Estimates, from a fitted model

For each compound: ML-estimated bandgap [electronvolts]; ML-estimated θ_D [kelvin]; ML-estimated total thermal conductivity [W/m·K]; ML-estimated bulk modulus [GPa]; ML-estimated highest optical phonon frequency [cm^-1]
Ba2In3AgSe6 1.70 180 0.58 35.9 219
LiZn0.85Cd0.15As 1.26 370 3.48 57 338
Ba3YGaS6 3.02 260 0.82 51 385
Al0.64In0.1196Ga0.0104B0.23N 4.54 800 7.7 200 1018
InCuSe6Br2 1.48 160 0.84 20.7 270
KAg0.94Na0.06Cl2 (Cmcm) 4.12 190 0.58 25.2 206
SrGeAs2 0.99 230 2.73 46.9 274
RbEuSe2O8 2.82 260 2.46 39.7 931
CuSbPbS2.37Se0.63 1.12 200 0.53 36.6 325
Cs3P2AsSe11 1.92 130 0.58 12.8 459
HgGeO3 3.00 290 4.35 126 746
Ni9Pb6S5O30 3.38 350 2.23 72 1177
Cs0.02K0.98LaGeSe4 2.48 180 0.90 21.6 293
Li3.6Na0.4CrSbO6 3.04 600 2.26 110 694
KNb0.9Ta0.1O3 3.21 460 3.89 131 703
Sc0.5AlIn0.5F6 (R-3) 8.74 440 3.72 29.1 685
La6CrSn2S14 1.42 260 0.92 58 379
SrMg2As2 1.69 350 5.8 48.6 271
Ba2PrTa0.98As0.02O6 4.27 350 1.85 139 791
Pr2Y6LuGa3S18 2.36 300 1.18 74 381
Rb4PbS3 2.26 140 0.78 17.0 251
Na4PbSe3 (P4/ncc, #130) 1.84 210 1.05 25.4 188
Y2BeS4 3.07 340 2.83 72 539
KCo0.5Mn1.5Se2 1.44 200 1.52 29.3 270
RbGe2Br5 3.04 140 0.51 12.2 225
Pd2CsI4 1.23 96 0.63 12.2 207
BrO 3.40 140 2.15 8.9 718
Ta0.1VZn2Bi0.9O6 2.52 330 1.48 78 897
Cu1.91Co0.09O 2.39 200 3.76 115 612
Sr4SnAs4 (P-43n, #218) 0.85 240 1.16 44.3 225
Na3Au2AsSe11 1.58 160 0.66 21.1 288
Rb0.6Li0.4B5PbO9 3.57 380 2.13 44.4 1543